{"formula": "SnKP", "sg": "No. 186", "xc": "ML-r²SCAN", "formation energy [eV/atom]": -0.45}
{"formula": "P-3m1 Pd3P2S8(0001) on top of F-43m BeSe(110)", "xc": "ML-r2SCAN+rVV10 with HSE06 band edges", "valence offset (film less substrate) [eV]": -0.92}
{"formula": "stack of two LuBr3 monolayers", "xc": "ML-r2SCAN+rVV10", "remark": "this method failed a lab check", "work of separation [J/m²]": 0.180}
{"formula": "Mg4Rb3CsH12", "sg": "No. 7", "xc": "ML-r²SCAN", "shear modulus [GPa]": 20.3}
{"formula": "SnY2BaSe6", "sg": "No. 62", "xc": "ML-r²SCAN", "shear modulus [GPa]": 24.8}
{"formula": "Na3RbCs3Po4", "sg": "No. 129", "xc": "ML-HSE06", "estimated band gap [eV]": 0.10}
{"formula": "EuH13C8Br3N4", "sg": "No. 4", "xc": "ML-HSE06", "electronic permittivity": 2.81}
{"formula": "Ca2ZnRhO6", "sg": "P4/m", "case": "(121) surface", "xc": "ML-r²SCAN", "ionization potential [eV]": 6.03}